# Approximate values from a learned model for real and hypothetical materials

| Compound | Symmetry | System | Functional | Remark | Result |
|---|---|---|---|---|---|
| lead diselenide (PbSe2) | Pa-3 | - | ML-r2SCAN+rVV10 | without LO-TO splitting | highest phonon wavenumber at q = 0 (without LO–TO splitting) 268 cm-1 |
| Be2SiON2 | Pmc2_1 | chlorine dopant on an oxygen site | ML-r2SCAN with HSE06 band edges | further charges may be stable | (-/0) defect level above the top of the valence band 5.61 eV |